Learned estimates of DFT results for possibly hypothetical materials:

Calculations on orthorhombic ZnSiAsP (I212121, No. 24) with ML-r2SCAN yield a cohesive energy of 3.45 eV/atom.
With ML-r2SCAN, we obtain for rhombohedral Hf2BeAl3 (R-3m, No. 166) a plasmonic quality −ε1/ε2 at 633 nm of 0.00.
Calculations on orthorhombic Y3Co2Si4 (Amm2, No. 38) with ML-r2SCAN yield a size of the spin polarisation at Fermi level of 0.7 %.
Calculations on Sc4Zn2InAl (C2/m) with ML-r2SCAN yield a colour CIELAB (L*) of 78.1.
With ML-r2SCAN, we obtain for tetragonal Pd4PtZn5 (P4/mmm, No. 123) an elastic constant (C11) of 249 GPa.
Calculations on monoclinic Cs3Ce2PrTl2S8 (C2/c, No. 15) with ML-r2SCAN+rVV10 yield a formation energy with spin-orbit coupling of -1.67 eV/atom.
With ML-r2SCAN+rVV10, we obtain for cubic ZrRuH3 (Pm-3m, No. 221) a cohesive energy of 4.35 eV/atom.
With ML-r2SCAN+rVV10 with HSE06 band edges, we obtain for TeO2(100) (P41212) covered by Se(10-10) (P3121) a conduction offset (film less substrate) of -1.55 eV.
Calculations on ZrNi2B2 (I4/mmm) with ML-r2SCAN yield a reflectance (450 nm) of 46.1 %.
With ML-HSE06, we obtain for a monoclinic CaP7(100) slab (P21/c, No. 14) (from the bulk band edges) an electron affinity of 2.87 eV.
With ML-r2SCAN, we obtain for monoclinic Si2Ni3Pd (C2/m, No. 12) a spin polarisation at Fermi level of 3 %.
Calculations on hexagonal Nb2GaCoAgS8 (P63/mmc, No. 194) with ML-r2SCAN yield a rms Fermi velocity of 2.33 ×10⁵ m/s.
With ML-r2SCAN, we obtain for hexagonal Sr3GaN3 (P63/m, No. 176) (300 K) a lattice thermal diffusivity of 2.91 mm²/s.
Calculations on orthorhombic Sr3GeSe4 (Pmn21, No. 31) with ML-HSE06 yield an estimated least direct gap of 2.73 eV.
With ML-r2SCAN, we obtain for V2CrZn3 (P4/mmm) a resistivity times mean free path along worst axis of 40.7 ×10⁻¹⁶ Ω m².
Calculations on monoclinic Ca4BeB2Br6Cl10 (Cc, No. 9) with ML-r2SCAN+rVV10 shifted to the HSE06 gap yield a Abbe number of 38.7.
Calculations on orthorhombic TbYO3 (Pnma, No. 62) with ML-r2SCAN yield a strongest infrared line of 335 cm-1.
Calculations on Y2Pd4Ga3 (Cmce) with ML-r2SCAN yield a unscreened plasma energy of free electrons of 3.33 eV.
Calculations on trigonal Ba6P2SO (P3221, No. 154) with ML-r2SCAN+rVV10 yield an estimated band gap with spin-orbit coupling of 0.01 eV.
With ML-r2SCAN, we obtain for cubic BaYPt2P2 (Fm-3m, No. 225) a volume of 21.4 Å³ per atom.
With ML-r2SCAN+rVV10, we obtain for monoclinic In2ZrTe6 (C2/c, No. 15) a formation energy with spin-orbit coupling of -0.50 eV/atom.
Calculations on orthorhombic Pb19Bi4I4 (Cmc21, No. 36) with ML-r2SCAN0 yield an estimated band gap with spin-orbit coupling of 0.50 eV.
Calculations on monoclinic Mg3Ga2Cl8 (C2/m, No. 12) with ML-r2SCAN+rVV10 shifted to the HSE06 gap yield an efficiency of an ideal solar cell 0.5 μm thick by direct absorption of 0.0 %.
With ML-r2SCAN+U shifted to the HSE06 gap, we obtain for LiMnBO3 (P-6) a refractive index at long wavelengths of 1.69.
Calculations on hexagonal La3Ga4Ge2 (P-62m, No. 189) with ML-r2SCAN yield a states at Fermi level of 0.372 per eV per atom.
Calculations on BaCuGe2O6 (P21/c) with ML-r2SCAN yield a log moment slope with log volume of 0.04.
With ML-r2SCAN+rVV10 shifted to the HSE06 gap, we obtain for monoclinic RbAgThTe3 (P21/c, No. 14) a birefringence at long wavelengths of 0.207.
With ML-r2SCAN with HSE06 band edges, we obtain for the H_i defect in trigonal ordered Ba0.5Sr0.5ZnOSe (P3m1, No. 156) (at the chemical potential limit most favorable to the defect) (remark: further charges may be stable) a formation energy with Fermi level at valence band top (charge -1) of 4.24 eV.
With ML-r2SCAN, we obtain for orthorhombic MnAlSi2 (Pnma, No. 62) a reflectance (550 nm) of 48.8 %.
With ML-r2SCAN, we obtain for monoclinic S6H8Cl2N2Pt (P2/c, No. 13) a r2SCAN gap without the coupling of 1.97 eV.
With ML-r2SCAN, we obtain for KGdO2 (P63/mmc) a volume of 16.7 Å³ per atom.
With ML-r2SCAN, we obtain for monoclinic Li2Hf3SiN6 (C2, No. 5) (300 K) a median lifetime (heat carriers) of 15.5 ps.